Estimates, from a fitted model

Columns: ML-estimated band gap [electron volts]; ML-estimated formation enthalpy [eV/atom]; ML-estimated Debye temperature [K]
NdCdRbTe3 = 1.78 -1.2 140
Re3SrMg3H29 = 4.23 -0.13 370
ZrCu2K2S4 = 1.94 -1.3 280
CsLa0.1Gd0.9ZnS3 = 3.66 -1.8 220
Mg3TeO6 = 4.56 -2.5 610
HgTl2ZrO4 = 2.43 -1.7 190
Li2.57As0.1Se0.43 = 2.62 -0.69 380
Cu1.746Ag0.054S = 2.04 -0.26 260